ML estimates (not first-principles results)

[ML-r2SCAN] cubic WCdCo2O6 (Fm-3m): CBM effective mass = 1.6 m_0
[ML-r2SCAN] monoclinic Ag2MnZr (P21/m): predicted band gap = 0.0 eV
[ML-r2SCAN] (101)-oriented tetragonal Au2MgGe2 surface (I4/mmm): vacuum work function = 4.3 eV
[ML-r2SCAN with HSE06 band edges] BiAsO4 (I41/a), As on Bi's site (remark: further charges may be stable): charge-state transition level (0/−) referenced to the VBM = 3.2 eV
[ML-r2SCAN] NaCo3Ni4O12 (Im-3), (532) surface: surface formation energy = 1.5 J/m^2
[ML-r2SCAN] Al2Ti2O7 (C2/m), (100) surface: IP = 8.1 eV
[ML-r2SCAN] Rh2Ge/AlGaAs2(110): γ_int = 0.6 J/m^2
[ML-r2SCAN] orthorhombic SrSbO4 (Pnma): predicted band gap = 1.3 eV